Machine-learning estimates, not calculations

crystal  functional  separation work [J/m²]
tetragonal CuAl₂(110) on top of orthorhombic Cu₂GeTe₃(010)  estimated r2SCAN+rVV10  1.05
Im-3m Ir3Ge7(110) on Im-3m Li(110)  estimated r2SCAN+rVV10  2.39